We used a machine-learned model to estimate what the named method would give for every value below; these are not calculations or measurements. Some random noise has been added.

For reference, the estimated HSE06 pair stabilization energy (energy saved by combining two neutral defects into a neutral complex) for the 1NN complex of interstitial Hf with the Ni-on-Hf substitution in HfO2 (Pca21) is 8.9 eV.
Our estimated HSE06 estimate of the neutral-interstitial binding energy for the H_i defect added to the vacancy-dopant cluster PV in Ge is about 1.9 eV.
Modelling a film of Nb(110) on NbB(111) (CrB structure) with 8.1e14 atoms/cm² of S at the interface (remark: this method has passed no lab check, and failed one on pairs that react) with estimated r2SCAN+rVV10, one finds that the work of adhesion (energy per area to part the interface into relaxed surfaces, leaving the impurity where the energy is lower) is about 1.93 J/m².
Estimated relaxed adhesion energy (work per area to split the interface, minimized over which surface keeps the impurity) for Ag(001) on tetragonal zirconia-type ZrO2(001) with B at a dose of 1.1e15 cm^-2 where the two meet (remark: not checked against measurements) (estimated r2SCAN): about 0.8 J/m².
At the estimated r2SCAN level, the relaxed interfacial work of separation for the W(110)/B-ended HfB2(0001) (aluminium diboride structure) interface after the addition of F impurities at 5.9e14 cm⁻² (remark: not checked against measurements) is about 1.1 J/m².
For Zn(0001) on β-gallia-type Ga2O3(100) with 0.72 ML of O between them (remark: this method failed a lab check: a work of adhesion's change between two substrates), estimated r2SCAN+rVV10 gives the relaxed work of separation (impurity left on the energetically preferred surface) as about 0.51 J/m².
